amorphous Ta59Nb19Zr16La6 oxide / ML-r2SCAN with HSE06's shift (remark: a learned potential made the glass; this method failed a lab check) / predicted Tauc gap: 4.5 eV